Na3Ta3W2Fe5Ge5 (#5) | ML-DFT-HSE06 | predicted bandgap energy 0.81 eV
Mn2AlO4 (#62) | ML-DFT-HSE06 | predicted bandgap energy 1.46 eV
ordered Na1.5Li0.5BeF4 (#14) | ML-DFT-HSE06 | predicted bandgap energy 9.72 eV
NpBr3 (#63) | ML-DFT-HSE06 | predicted bandgap energy 3.17 eV
LaLu3Al4O12 (#167) | ML-HSE06 with spin-orbit coupling | predicted bandgap energy 6.33 eV
Eu2Mg3H10 (#120) | ML-DFT-HSE06 | predicted bandgap energy 2.19 eV
Ba4Ca2Zn3Ga6Sb9 (P1) | ML-DFT-HSE06 | predicted bandgap energy 0.00 eV
CuAgU2S4 (#63) | ML-DFT-HSE06 | predicted bandgap energy 0.68 eV
ordered Hg0.5Cd0.5Te (#65) | ML-G0W0 with spin-orbit coupling | predicted bandgap energy 0.79 eV
ordered AgIn0.5Al0.5O2 (#41) | ML-HSEsol | predicted bandgap energy 1.75 eV
Li5SiP3 (#9) | an ML model of an optimally tuned hybrid with spin-orbit coupling | predicted bandgap energy 2.05 eV
Ni10(PO4)6S (#147) | ML-DFT-HSE06 | predicted bandgap energy 4.25 eV
ordered W0.5Mo0.5O3 (#38) | ML-GW (G₀W₀@r2SCAN) | predicted bandgap energy 2.89 eV
Rb2Si2 (#55) | ML-DFT-HSE06 | predicted bandgap energy 1.87 eV
CuNb2O6 (#2) | ML-DFT-HSE06 | predicted bandgap energy 3.77 eV
Sn2TiNbTe4 (#156) | ML-DFT-HSE06 | predicted bandgap energy 0.00 eV